- Sr3CaFe12Si8 in P6/mmm: ML-r2SCAN estimated band gap Eg 0.00 eV
- florenskyite (FeTiP), single Fe ↔ Ti site swap, charge: 0: ML-r2SCAN energy cost of swapping two nearby atoms 2.29 eV
- ordered CuSiAgSe1.5S1.5 in Cm, no. 8, temperature: 300: ML-r2SCAN directionally averaged lattice thermal conductivity κl at room temperature for a monoisotopic composition (Peierls–Boltzmann equation, r2SCAN) 0.70 W/(m K)
- F-43m GaN(110) on P63/mmc Er(0001): ML-r²SCAN+rVV10 (remark: this method failed a lab check) W_sep 3.53 J/m^2
- TlTiN2O7 in C2: ML-HSE06 estimated band gap Eg 2.99 eV
- WFe2MgSr6O14 in P4/n, no. 85: ML-r²SCAN+U ΔHf -2.72 eV atom⁻¹
- CdSe in P6222, (10-12) surface: ML-r²SCAN+rVV10 valence band maximum below the vacuum level 5.82 eV
- Sr11Ga2Sb4O8 in Ima2: ML-DD-r²SCANH with spin-orbit coupling estimated band gap Eg 1.90 eV